Estimates, from a fitted model

# ML-estimated bulk modulus B [GPa]; ML-estimated total thermal conductivity [W/(m K)]; ML-estimated nanoindentation hardness [gigapascals]
Cr2P2O3 | 90 6.0 11
Bi3 Ti5 | 90 2.6 3.5
LaPdPb | 77 4.6 3.2
O6 Sr2 Ta1 Yb1 (Fm-3m) | 150 3.1 9
O4 Sn1 Yb1 | 190 4.5 13
C2 I1 Zn1 | 30 4.6 3.3
Cl5SiCu2 | 22 0.79 1.8
Bi2 Mg3 O6 | 90 2.8 6.3
Fddd TiPdSi | 170 6.9 8
C1 Ga1 Lu2 | 100 15 5.0
Ge1 Sc3 | 73 4.1 4.1
MgH6Cl2O3 | 23 1.7 0.78
Co0.9Cu0.1I2O6 | 31 1.7 2.9
Cl1 Li1 O3 | 27 1.7 1.6
Ca1 Fe12 | 130 20 6.0
O6 P3 Pr2 Sb3 | 55 2.5 5.7
Pnma Sn0.997Se0.9Te0.1 | 34 1.0 0.71
Se7 Tb2 Ti2 | 70 0.78 2.7
SrPd0.04Co1.96Si2 | 74 30 7.0
TlAlS2 | 33 1.1 1.2
Co1 Nb2 | 200 15 8
As2 Te1 (P4/nmm) | 45 1.8 1.5
Ag0.6Se0.4 | 58 0.38 0.45
Br1 O3 Tl1 (R3m) | 26 1.1 1.5